Approximate values from a learned model for known or invented materials

ML-r2SCAN with HSE06 band edges predicts that LaC2 on GaN(0001) (remark: this method failed a lab check) has a Φ_Bn of 0.40 eV.

ML-r2SCAN, quasi-harmonic to first order predicts that triclinic Na4O5Si (P-1) has a r2SCAN-calculated average linear thermal expansivity at T = 300 K of 22.2 10⁻⁶/K.

ML-r2SCAN+rVV10 predicts that BMn5Se12 (C2/m) has a predicted bandgap energy of 0.00 eV.

ML-r2SCAN+rVV10 with HSE06 band edges predicts that a Co(100) (Fm-3m) contact to CdSiAs2(110) (I-42d) (remark: this method failed a lab check) has a Φ_Bn of 0.64 eV.

ML-r2SCAN predicts that tetragonal Ga3Pt8Rh4Sn (I-4m2) has a shear modulus of 75 GPa.

ML-r2SCAN+rVV10 gives amorphous Sn63Ta22In15 oxide (remark: a learned potential made the glass) an E_form of -2.06 eV atom⁻¹.

ML-r2SCAN gives orthorhombic Ga2SrTe4 (Pnma) a predicted bandgap energy of 0.89 eV.

ML-r2SCAN with hybrid band edges predicts that an amorphous Sc0.7Ti0.3O1.2N0.3 gate dielectric on GaN (remark: a learned potential made the glass; this method failed a lab check) has a conduction band offset (CBO, barrier for electrons) of 0.89 eV.

ML-HSE06 with spin–orbit coupling predicts that AlAs0.0625P0.9375/GaAs0.25P0.75 on ZnSe(001) (remark: this method failed a lab check) has a conduction band step from AlAs0.0625P0.9375 to GaAs0.25P0.75 of 0.47 eV.

ML-r2SCAN gives the (010) surface of TbB2O4F (P21/c) (remark: 4f levels left out) an IP of 7.44 eV.

ML-r2SCAN with HSE06 band edges gives the Fe3Pt/GaN(000-1) contact (remark: this method failed a lab check) a Φ_Bn of 1.30 eV.

ML-r2SCAN predicts that triclinic Ba2CaGeO (122) (P-1) has an IP of 1.86 eV.

ML-r2SCAN predicts that amorphous Ti28W54Zr18 (remark: a learned potential made the glass; the modulus is about 15% above a fully relaxed glass's) has a Young's modulus of elasticity of 125 GPa.

ML-r2SCAN gives monoclinic AlGaO3 (010) (Cc) (from the bulk band edges) an IP of 8.62 eV.

ML-r2SCAN gives trigonal AsCsO8V2 (P-3) an E_form of -2.16 eV atom⁻¹.

ML-r2SCAN predicts that monoclinic ScC2Cl8·H2O (C2/c) has a hole eff. mass of 9.4 m0.

ML-HSE06 gives the (010) surface of MgCrF5 (Immm) (from the bulk band edges) an IP of 9.35 eV.

ML-HSE06 with spin–orbit coupling predicts that Si1−xGex (x = 0.90625)/Si1−xGex (x = 0.53125), strained to In0.375Ga0.625As (001) (remark: this method failed a lab check) has a conduction band step from Si0.09375Ge0.90625 to Si0.46875Ge0.53125 of -0.19 eV.

ML-r2SCAN gives tetragonal PdSiTa2 (P4/mmm) (remark: without LO-TO splitting) a highest-frequency Γ mode without LO–TO splitting of 330 cm-1.

ML-r2SCAN gives amorphous Co82Si18 (remark: a learned potential made the glass) an E_form of -0.04 eV atom⁻¹.

ML-HSE06 gives Na2Hg(CO3)2 (R-3) a predicted bandgap energy of 3.27 eV.

ML-r2SCAN and r2SCAN+rVV10 predicts that NdHo2Ag3S6 (P21/c) has a total (electronic + ionic) dielectric constant of 17.1.

ML-r2SCAN predicts that orthorhombic Mn3Pt6Ru4V3 (Immm) has an E_form of -0.42 eV atom⁻¹.

ML-r2SCAN predicts that monoclinic FeN6Ti5 (111) (C2/m) has an electron work function of 3.15 eV.